These calculated values have been blurred a little, so none is exact.

Evaluating the conduction band offset (CBO, the insulator relative to the semiconductor) for a-Al₀.₉Be₀.₁O₁.₂₄N₀.₁₄/GaN (remark: a learned potential made the glass; this method failed a lab check: barrier for electrons) with approximate r²SCAN with hybrid band edges gives about 2.02 eV.
Note on cubic TaN(100) on a tetragonal SrHBr(001) substrate (remark: this method failed a lab check: a barrier's change between two metals on one substrate): electron injection barrier with approximate r²SCAN+rVV10 with HSE06 band edges is 0.49 eV.
Applied to monoclinic CuAl(001) on a trigonal CaMg₂As₂(0001) substrate (remark: this method failed a lab check: a barrier's change between two metals on one substrate), approximate r²SCAN+rVV10 with HSE06 band edges gives the electron injection barrier as about 1.04 eV.
According to approximate r²SCAN+rVV10 with HSE06 band edges, the electron injection barrier for trigonal HfTe₂(0001) on a rhombohedral NaN₃(011̄2) substrate (remark: this method failed a lab check: a barrier's change between two metals on one substrate) equals 4.5 eV.
Note that the approximate r²SCAN with HSE06 band edges electron injection barrier for the Nb₃Ga₂–InGaAs₂(001) interface (remark: this method failed its lab check) is about -0.2 eV.
Question: For orthorhombic Ta₅B₆(010) on a SiC(110) (F4̄3m) substrate (remark: this method failed a lab check: a barrier's change between two metals on one substrate), what is the electron injection barrier in approximate r²SCAN+rVV10 with HSE06 band edges? Answer: 0.78 eV.
When the ZrNi–Ge(001) interface (remark: this method failed its lab check) is treated with approximate r²SCAN with HSE06 band edges, the electron injection barrier is 0.27 eV.
If approximate r²SCAN with HSE06 band edges is used for HfB2 on ZnO(0001) (remark: this method failed its lab check), the resulting electron injection barrier is -0.7 eV.
The table lists the approximate r²SCAN with HSE06 band edges electron injection barrier for the MoRh₃–O-terminated diamond(111) interface (remark: this method failed its lab check) as about 3.73 eV.
The approximate r²SCAN+rVV10 with HSE06 band edges result for the electron injection barrier of I4/m Nb4N5(001) on F-43m InSb(110) (remark: this method failed a lab check: a barrier's change between two metals on one substrate) is -0.3 eV.
The electron injection barrier for rhombohedral Bi(011̄2) on a cubic Ca₂Ta₂O₇(100) substrate (remark: this method failed a lab check: a barrier's change between two metals on one substrate), according to approximate r²SCAN+rVV10 with HSE06 band edges, is about 1.70 eV.
